ML-HSE06 predicts that Ba₂VTeAsO₆ (Amm2) has an electronic part of the polarisability (αel) of 21.7 Å³ per formula unit.
ML-r²SCAN gives the (001) surface of GdZn2GeB3O10 (I-42d) a predicted band gap at the surface of 3.77 eV.
ML-r²SCAN predicts that La3Co4 (Immm) has a N(EF) of 0.421 per eV per atom.
ML-r²SCAN+U gives Sr4Y2Fe2O11 (Pmc21) a ΘCW of 47 K.